Learned estimates of DFT results for real and hypothetical materials (not calculations).

Crystal	Symmetry	Method	Estimated Eg [eV]
monoclinic NaBaAuSe2	P2/c, no. 13	ML-HSE06	2.76
orthorhombic Hf8GaSi3Pt8	Pna21, no. 33	ML-r2SCAN	0.00